Estimates, from a fitted model

Yb2MnCaO6 (P21/c, No. 14) (ML-estimated static dielectric constant ε(0): 18)
Li2Ti18O39 (ML-estimated static dielectric constant ε(0): 42)
CaNd2Si2O8 (ML-estimated static dielectric constant ε(0): 19)
LuSeCl (ML-estimated static dielectric constant ε(0): 10)
K3LiO4Pt (ML-estimated static dielectric constant ε(0): 8)
Gd4Y9Mo2Br3O24 (ML-estimated static dielectric constant ε(0): 18)